Machine-learning estimates, not calculations

- C2/m CoGe(100) on I4/mmm Li2CN2(101): ML-r2SCAN+rVV10 (remark: this method failed a lab check: work of separation) work of separation per unit area 0.7 J m⁻²